Properties predicted by machine learning for possibly hypothetical materials (not first-principles results):

## a-Ti0.71Nb0.17Zr0.12O2.085
ML-r²SCAN+rVV10 results
remark: a learned potential made the glass
Young's modulus: 117 GPa